## Na2SnAs2S6 (P-3), (11-20) surface, from the bulk band edges
ML-r2SCAN+rVV10 results
ionisation energy: 6.11 eV

## tetragonal ordered AgIn<sub>0.5</sub>Ga<sub>0.5</sub>S<sub>2</sub> (No. 121)
ML-r2SCAN+rVV10 results
electron effective mass: 0.161 m₀

## GaP/AlAs0.3125P0.6875 on AlAs0.3125P0.6875(001)
ML-HSE06 + spin-orbit coupling results
remark: this method failed a lab check
VBM of the first layer relative to the second layer: 0.48 eV

## non-crystalline (TiO<sub>2</sub>)<sub>0.53</sub>(HfO<sub>2</sub>)<sub>0.47</sub>
ML-r2SCAN with HSE06's shift results
remark: a learned potential made the glass; this method failed a lab check
estimated Tauc gap: 4.16 eV

## I4/mmm NbGa3(001) on Pbam PbZrO3(011)
ML-r2SCAN+rVV10 results
remark: this method failed a lab check
work per unit area to separate the interface into two free surfaces: 1.36 J/m²

## triclinic C<sub>12</sub>H<sub>14</sub>N<sub>2</sub>O<sub>2</sub> (No. 2)
ML-DFT (r2SCAN) results
electron effective mass: 4.4 m₀

## rhombohedral ordered MgTa<sub>0.5</sub>Nb<sub>0.5</sub>O<sub>3</sub> (No. 146)
ML-r2SCAN+U results
electron effective mass: 3.5 m₀

## monoclinic Ca<sub>2</sub>Ga<sub>2</sub>P<sub>4</sub>Zn (No. 12), Sc<sub>Ca</sub> center
ML-r2SCAN with HSE06 band edges results
remark: further charges may be stable
(+1/0) defect level above the top of the valence band: 0.85 eV

## non-crystalline (Al<sub>2</sub>O<sub>3</sub>)<sub>0.235</sub>(GeO<sub>2</sub>)<sub>0.42</sub>(WO<sub>3</sub>)<sub>0.346</sub>
ML-r2SCAN+rVV10 results
remark: a learned potential made the glass
density: 4.29 g/cm3

## film of orthorhombic PtSi (100) on cubic HoMg (110)
ML-r2SCAN+rVV10 results
remark: this method failed a lab check
work per unit area to separate the interface into two free surfaces: 3.53 J/m²

## monoclinic O<sub>17</sub>Pb<sub>12</sub> (No. 10)
ML-DFT (r2SCAN) results
remark: without LO-TO splitting
top zone-centre optical mode: 597 cm^-1

## tetragonal AgAlCd<sub>2</sub>Te<sub>4</sub> (No. 121), Mg<sub>Al</sub> center
ML-DD-RSH-CAM results
remark: further charges may be stable
(0/-1) defect level above the top of the valence band: 0.08 eV

## ZrMo2 on In2AsP(110)
ML-r2SCAN with HSE06 band edges results
remark: this method failed a lab check
E<sub>c</sub> − E<sub>F</sub> at the interface: -0.08 eV

## triclinic C<sub>8</sub>H<sub>20</sub>Br<sub>2</sub>CoTe<sub>6</sub> (No. 2)
ML-hybrid DFT (HSE06) results
estimated E<sub>gap</sub>: 1.43 eV

## rhombohedral Cu<sub>2</sub>GaPd<sub>4</sub>Y (No. 166)
ML-DFT (r2SCAN) results
plasma energy: 4.88 eV

## trigonal Tm<sub>2</sub>O<sub>2</sub>S (01-11)/cubic LaP (100)
ML-r2SCAN+rVV10 with HSE06 band edges results
remark: 4f levels left out
VBM of the film relative to the substrate: -2.16 eV